Estimated by a model fitted to DFT

interface between Ni(111) and Ta-terminated Ta2N(0001) by ML-r²SCAN+rVV10 (remark: this method has passed no lab check, and failed one on pairs that react) → work of separation 5.64 J/m²
TiN(100)/TbZn(100) interface by ML-r²SCAN+rVV10 → work of separation 2.14 J/m²
Al(111)/MgTiO3(0001) interface by ML-r²SCAN+rVV10 (remark: this method failed a lab check: work of separation) → work of separation 1.35 J/m²
WSi2(001)/Au(100) interface by ML-r²SCAN+rVV10 → work of separation 2.9 J/m²
Ta(110)/tetragonal PbTiO3(100) interface by ML-r²SCAN+rVV10 (remark: this method failed a lab check: work of separation) → work of separation 2.61 J/m²
Ba2NF(0001)/RbHoO2(10-14) interface by ML-r²SCAN+rVV10 → work of separation 0.6 J/m²
Cu6Sn5(001)/TiRe(110) interface by ML-r²SCAN+rVV10 → work of separation 3.44 J/m²
body-centered cubic W(111)/Sc2S3(001) interface by ML-r²SCAN+rVV10 (remark: this method failed a lab check: work of separation) → work of separation 2.04 J/m²